Crystal	Symmetry	Case	Functional	Result
MgMnScO4	Imma	-	ML-r²SCAN	direction-averaged coefficient of linear thermal expansion (CLTE) at 300 K 6.5 ppm/°C
MgSc2O4	R-3	(11-20) surface	ML-r2SCAN+U	surface energy σ 1.37 J m⁻²